Machine-learned estimates follow: all values approximate what the named method would give, and none is a calculation or measurement. Some random noise has been added.

Surrogate r2SCAN predicts the interfacial work of separation (both surfaces relaxed, impurity retained by the one that binds it more strongly) for Pd2Si(11-21) (Fe2P structure) coated with Ir(111), with an amount of Al equivalent to 0.12 ML at the boundary (remark: not checked against measurements) to be about 3.1 J/m².
Property: relaxed separation work (lower of the values for leaving the impurity on the film or on the substrate); system: the Sn(100)/W-ended CuAl2-type W2B(001) interface with a sheet density of 1.4e15 S atoms per cm² (remark: not checked against measurements); surrogate r2SCAN value: 0.51 J/m².
In this work, the relaxed separation work for a layer of Pt(001) on a substrate of monoclinic tungsten trioxide-type WO3(001) with 9.2 atoms/nm² of S sandwiched between them (remark: this method failed a lab check: a work of adhesion's change between two substrates) at the surrogate r2SCAN+rVV10 level is 0.3 J/m².
Property: work of separation (relaxed separated slabs minus the joined interface, per unit area, with the impurity on its preferred side); system: V-ended VB2(0001) (aluminium diboride structure) covered first with 9.7 atoms of Ti per square nanometre and then with Al(111) (remark: this method has passed no lab check, and failed one on pairs that react); surrogate r2SCAN+rVV10 value: 4.12 J/m2.
Method: surrogate r2SCAN+rVV10; property: work of separation; structure: MnP-type NiGe(210) covered first with 12.0 atoms of Ti per square nanometre and then with TiN(001) (remark: this method has passed no lab check, and failed one on pairs that react); value: 3.2 J/m2.
In this work, the work of separation (relaxed, with the impurity staying on whichever surface gives the lower energy) for Ag(001) bonded to β-gallia-type Ga2O3(100) with 4.3e14 C atoms per square centimetre in between (remark: this method failed a lab check: a work of adhesion's change between two substrates) at the surrogate r2SCAN+rVV10 level is 0.2 J/m2.
For the Ag(111)/baddeleyite-type ZrO2(111) junction incorporating a sheet density of 4.0e14 Si atoms per cm² (remark: this method failed a lab check: a work of adhesion's change between two substrates), surrogate r2SCAN+rVV10 gives the impurity-modified work of separation as 1.0 J/m².
For a system consisting of the Ir(111)-on-ilmenite-type ZnTiO3(0001) interface carrying an amount of Ti equivalent to 1/2 ML (remark: not checked against measurements), the surrogate r2SCAN relaxed separation work (lower of the values for leaving the impurity on the film or on the substrate) is 3.45 J/m².
